Estimated by a model fitted to DFT

At the ML-estimated HSE06 level, substitutional Ag on the Al site next to the O interstitial in rhombohedral LaAlO3 [R-3c] shows a complex binding energy, Ag_Al(-1) + O_i(0) → Ag_Al–O_i(-1) of 0.48 eV.
According to estimated HSE06, the Cu_i-H_i pair in cubic GaAs (remark: shallow levels aren't counted) has a transition level above valence band (+2/0) of 0.37 eV.
At the estimated HSE06 level, a Fe atom occupying an Al site paired with a F interstitial in alpha-Al2O3 [R-3c] (remark: shallow levels aren't counted) shows a +2/+1 ionization level above the VBM of 0.18 eV.
According to ML-predicted HSE06, substitutional Si on the O site as a nearest neighbour of interstitial Na in monoclinic HfO2 [P21/c] has an energy lowering upon pairing, Si_O(+2) + Na_i(+1) → Si_O–Na_i(+3) of -0.01 eV.